Rough figures, taken from calculations and perturbed at random

approximate HSE gives the La–Cu complex (La_{Al}–Cuᵢ) in α-Al₂O₃ (No. 167) (remark: La_Al–Cu_i(+2) is lower with its parts further apart) a (2+/+) level's depth below the conduction band minimum of 5.45 eV. approximate HSE predicts that the Si–Y complex (Si_{Hf}–Y_{Hf}) in m-HfO₂ (remark: some electrons of Si_Hf–Y_Hf(-2) may be the host's own) has a (−/2−) level's depth below the conduction band minimum of 1.01 eV.